Within ML-r2SCAN+rVV10 with HSE06 band edges, orthorhombic GeAsSe(001) covered by rhombohedral PtTe(0001), coincidence cell 2 (remark: this method failed a lab check) is found to have a φBn of 1.01 eV.